Estimates only: a machine-learned model predicted what each named method would give, and no value below is a calculation or measurement. Some random noise has been added.

The separation energy per unit area (after relaxation, impurity kept on the side that minimizes the energy) obtained with ML-estimated r2SCAN+rVV10 for a layer of Al(001) on a substrate of orthorhombic perovskite-type LaScO3(100) with a sheet density of 1.3e15 B atoms per cm² sandwiched between them (remark: this method failed a lab check: a work of adhesion's change between two substrates) is 1.7 J/m2.
Note on an interface between Ni2Ga3 and Ge(001) containing a single W interstitial (remark: an idealized interface): segregation energy (energy change on moving the dopant from inside the semiconductor to its most stable interface site) with ML-estimated r2SCAN is -2.94 eV.
The ML-estimated HSE06 data give the binding energy (drop in energy from two distant neutral defects to one neutral pair) for the 1NN complex of the Zn monovacancy with Be substituting for Zn in zinc-blende ZnSe as 0.6 eV.
The pairing energy (isolated neutral defects minus neutral pair, positive if bound) that ML-estimated HSE06 assigns to Na at an interstitial site in the first coordination shell of Ni occupying one Si site in silicon is 1.6 eV.
For the Ta-on-Mo substitution with the Li adatom as its nearest neighbour in monolayer MoS2, the binding energy (neutral pair relative to its separate neutral parts, positive if bound) at the ML-estimated HSE06 level of theory is about 2.2 eV.
For reference, the ML-estimated HSE06 binding energy (energy released when two neutral defects form a neutral pair) for a defect pair in zinc-blende AlAs with an extra Li atom between lattice sites next to one C atom in place of a host As atom is 1.7 eV.
For a film of Ag(111) on ruthenium diboride-type OsB2(210) with 10.0 atoms of P per square nanometre at the interface (remark: this method has passed no lab check, and failed one on pairs that react), ML-estimated r2SCAN+rVV10 gives the relaxed work of separation as 1.1 J/m2.
ML-estimated HSE06 defect-defect binding energy for the nearest-neighbour pair of an empty In lattice site and Y substituting for In in InGaAs2 (P-4m2) (remark: all defects neutral): 0.2 eV.
The value we adopt for the ML-estimated r2SCAN bulk-to-interface transfer energy (dopant energy at the best interface site minus that in the semiconductor) of the Ag_i defect where VGe2 meets Si(110) (remark: an idealized interface) is -2.02 eV.
